A fitted model's guesses for possibly hypothetical materials.

| Compound | Symmetry | Method | Estimated band gap [eV] |
|---|---|---|---|
| BiSb2As | R3m | ML-DFT (PBEsol) | 0.0 |